These calculated values have been blurred a little, so none is exact

wurtzite GaN, Fe_Ga substitution beside F on the N site
functional: approximate HSE06
+2/+1 ionization level above the VBM: 1.38 eV

m-HfO2, complex of S substituting for O and a F_i interstitial
functional: approximate HSE06
remark: S_O–F_i(+5) can rearrange into a lower defect; the host may rearrange around S_O–F_i(+5); S_O–F_i(+5) may not be converged; S_O–F_i(+3) can rearrange into a lower defect; S_O–F_i can rearrange into a lower defect; the host may rearrange around S_O–F_i(+3)
transition level above valence band (+5/+3): 1.43 eV

α-quartz SiO2 (space group P3221), interstitial O
functional: approximate HSE06
location of ε(0/-1) above the valence band edge: 4.44 eV

HfZrO4 (space group Pc), silicon replacing a hafnium atom, an ordered alloy
functional: approximate HSE06
location of ε(+1/0) above the valence band edge: 0.78 eV

diamond cubic Si, Ge substituting for Si next to substitutional Au on the Si site
functional: approximate HSE06
energy of the 0/-1 transition above the valence band top: 1.05 eV

α-Al2O3, V_Al vacancy beside Ga at an Al site
functional: approximate HSE06
remark: Ga_Al–v_Al(+2) can rearrange into a lower defect; Ga_Al–v_Al(+1) can rearrange into a lower defect; Ga_Al–v_Al can rearrange into a lower defect
E(+2/+1) − E_VBM: 0.71 eV

β-Ga2O3, complex of S at an O site and an extra, interstitial Li atom
functional: approximate HSE06
+3/+1 charge-state transition energy above the VBM: 1.13 eV

C (space group Fd-3m), nearest-neighbor pair of S replacing a C atom and O at a C site
functional: approximate HSE06
+2/+1 level, VBM-referenced: 1.1 eV

4H-SiC (space group P63mc), B_C-V_C complex
functional: approximate HSE06
transition level above valence band (+1/0): 2.2 eV